# Machine-learning estimates for possibly hypothetical materials

Rh(001) on top of B-terminated MgB2(0001) | ML-r2SCAN+rVV10 (remark: this method failed a lab check) | work of separation (WoS): 5.72 J/m2